Estimated by a model fitted to DFT

o-hafnium oxide (Pca2₁), Mn_Hf–Nᵢ by ML-HSE06 -> binding energy (positive if they attract) (Mn_Hf(-1) + N_i(+1) → Mn_Hf–N_i(0)) 1.18 eV
quartz (silica) (P3₂21), P_Si–S_O by ML-predicted HSE06 -> binding energy (positive if they attract) (P_Si(+1) + S_O(0) → P_Si–S_O(+1)) 0.24 eV
HfZrO4 (Pc), La on Hf's site next to interstitial N, an ordered alloy by ML-HSE06 -> binding energy (positive if they attract) (La_Hf(-1) + N_i(+2) → La_Hf–N_i(+1)) 0.61 eV
h-boron nitride (P6₃/mmc), N_B–Clᵢ by estimated HSE06 (remark: shallow levels aren't counted) -> transition level above valence band (0/-1) 4.08 eV